Output of a DFT surrogate for known or invented materials (not simulated directly)

When MnHfV<sub>4</sub>O<sub>12</sub> in C2 is calculated with ML-r2SCAN+U, the d ln μ/d ln V of the magnetic moment μ is 0.05.
When W2Ir9Rh in Cmcm is calculated with ML-DFT (r2SCAN), the abs. cross section per particle volume (small sphere in water, 400–700 nm) is 7.12 μm²/μm³.
We ran ML-DFT (r2SCAN) on scheelite-type EuVO<sub>4</sub> and found that its d ln μ/d ln V of the magnetic moment μ is 0.14.
When Zr<sub>2</sub>Nb<sub>8</sub>WC<sub>2</sub> in P6<sub>3</sub>/mmc is calculated with ML-DFT (r2SCAN), the reflectivity at 550 nm is 57.9 %.
When Gd<sub>2</sub>Hf<sub>2</sub>O<sub>7</sub> in C2/m is calculated with ML-r2SCAN shifted to the HSE06 gap, the theoretical maximum power conversion efficiency of a 0.5 μm thick solar cell from direct absorption is 0.0 %.
When Ir<sub>2</sub>Pt<sub>3</sub>P<sub>10</sub> in R3m is calculated with ML-r2SCAN+rVV10, the vibrational Helmholtz free energy at 100 K is 52.5 meV/atom.
When La<sub>9</sub>Sc<sub>6</sub>In<sub>6</sub>Cu<sub>9</sub>Sn<sub>2</sub> in I4mm is calculated with ML-DFT (r2SCAN), the reflectivity at 650 nm is 54.6 %.
When GaPdAu<sub>6</sub> in Fmmm is calculated with ML-DFT (r2SCAN), the reflectivity at 550 nm is 60.5 %.
When Cs<sub>2</sub>K<sub>4</sub>TaNbO<sub>8</sub> in Amm2 is calculated with ML-r2SCAN+rVV10, the largest gap in the phonon spectrum is 218 cm⁻¹.
When BAsO<sub>4</sub> in C222<sub>1</sub> is calculated with ML-r2SCAN shifted to the HSE06 gap, the theoretical maximum power conversion efficiency of a 0.5 μm thick solar cell from direct absorption is 0.0 %.
We ran ML-r2SCAN with HSE06 band edges on As<sub>Ge</sub> in ordered Sn<sub>0.5</sub>Ge<sub>0.5</sub>O<sub>2</sub> in I4<sub>1</sub>md (growth conditions most conducive to defect formation) (remark: further charges may be stable) and found that its charge-state 0 formation energy (E<sub>F</sub> at the VB maximum) is 0.77 eV.
When Pbcn FeAl3Si2(001) on F-43m BeSe(110) is calculated with ML-r2SCAN+rVV10, the interface dipole is 0.06 eV.
When GeIn<sub>2</sub> in Fm-3m is calculated with ML-DFT (r2SCAN), the vibrational Helmholtz free energy at 1000 K is -534 meV/atom.
When Cs<sub>2</sub>BeF<sub>4</sub> in Pnma is calculated with ML-DFT (r2SCAN), the vibrational Helmholtz free energy at 1000 K is -366 meV/atom.
We ran ML-r2SCAN+U on MgMn<sub>3</sub>Zn<sub>2</sub>F<sub>12</sub> in C2/c and found that its predicted slope of E<sub>g</sub> versus the natural logarithm of volume is 0.47 eV.
When Hf<sub>2</sub>U<sub>6</sub>Ga<sub>3</sub>Pd<sub>12</sub>Pt in P4mm is calculated with ML-r2SCAN+rVV10, the E<sub>coh</sub> is 5.50 eV atom⁻¹.